Estimated by a model fitted to DFT

Compound & Functional & Remark & Work of separation [J/m²] \\
\hline
TiTe$_2$ (0001)/Li (110) stack & estimated r2SCAN+rVV10 & - & 1.5 \\
TiB$_2$ (10$\bar{1}$2)/PdCu$_3$ (110) stack & estimated r2SCAN+rVV10 & - & 3.8 \\
Ir(001) on GeO2(101) (rutile structure) & estimated r2SCAN+rVV10 & this method failed a lab check: a work of adhesion's change between two substrates & 2.1 \\
Pd (001)/Si-ended Ti$_3$SiC$_2$ (0001) interface & estimated r2SCAN+rVV10 & this method has passed no lab check, and failed one on pairs that react & 5.1 \\
Cmcm LaRh(010) on Im-3m V(100) & estimated r2SCAN+rVV10 & - & 2.5 \\
P (010)/Ca$_3$GeO (121) stack & estimated r2SCAN+rVV10 & - & 1.1 \\
Al (110)/ZrB$_2$ (11$\bar{2}$0) stack & estimated r2SCAN+rVV10 & - & 3.1 \\
Ti$_3$SiC$_2$ (0001)/TiIr$_3$ (110) stack & estimated r2SCAN+rVV10 & - & 5.9 \\
Pm-3m SmRh(110) on Pnma Sr3GeO(001) & estimated r2SCAN+rVV10 & this method failed a lab check: work of separation & 1.3 \\
ZrAl$_3$ (001)/LaCuOSe (102) stack & estimated r2SCAN+rVV10 & this method failed a lab check: work of separation & 1.5 \\
BaWO$_4$ (001)/AlGaAs$_2$ (001) [zincblende (100)] stack & estimated r2SCAN+rVV10 & - & 0.7 \\
Fe (110)/N-ended tungsten carbide-structured TaN (0001) interface & estimated r2SCAN+rVV10 & this method has passed no lab check, and failed one on pairs that react & 4.3 \\
In (101)/RuP$_2$ (001) stack & estimated r2SCAN+rVV10 & this method failed a lab check: work of separation & 2 \\
R-3m CdCl2(0001) on F-43m ScPdSb(100) & estimated r2SCAN+rVV10 & - & 0.4 \\
KI (110)/SrZnF$_4$ (101) stack & estimated r2SCAN+rVV10 & - & 0.5 \\
SrCO$_3$ (101)/CaO (100) stack & estimated r2SCAN+rVV10 & - & 0.6 \\
Fm-3m VH2(111) on P3121 GeO2(10-10) & estimated r2SCAN+rVV10 & this method failed a lab check: work of separation & 2.6 \\
Mg (10$\bar{1}$0)/SrMoO$_4$ (001) stack & estimated r2SCAN+rVV10 & this method failed a lab check: work of separation & 0.6 \\
P21/m HfSe3(10-1) on Cm AlGa3N4(010) [wurtzite (11-20)] & estimated r2SCAN+rVV10 & - & 0.5 \\
Fm-3m Al(110) on Pnnm CaBr2(110) & estimated r2SCAN+rVV10 & this method failed a lab check: work of separation & 0.2 \\
Fm-3m ErAs(100) on I4/mcm SrS2(001) & estimated r2SCAN+rVV10 & this method failed a lab check: work of separation & 0.8 \\
Cu (111)/Li$_2$CeP$_2$ (0001) stack & estimated r2SCAN+rVV10 & this method failed a lab check: work of separation & 1.3 \\
Te$_2$O$_5$ (001)/LaGaO$_3$ (110) stack & estimated r2SCAN+rVV10 & - & 1.6 \\
PrCd (110)/Na$_2$O (110) stack & estimated r2SCAN+rVV10 & this method failed a lab check: work of separation & 1.7 \\